Predictions of a model fitted to DFT for known or invented materials (not first-principles results):

Calculations on TaFe₄Ga₃ (P4/mmm) with ML-r²SCAN yield an average elastic wave velocity v_m of 2.97 km s⁻¹.

Calculations on Na₅IO₆ (R-3c) with ML-r²SCAN yield a theoretical minimum κ_L of 1.23 W m⁻¹ K⁻¹.

Calculations on V₅RhSc₂ (P-4m2) with ML-r²SCAN yield a luminous transmittance T_lum for a 10 nm thin film of 19.3 %.

Calculations on CaHfP₂Se₈ (I-4m2) with ML-r2SCAN+SOC yield a spin splitting of the conduction band of 0.1 meV.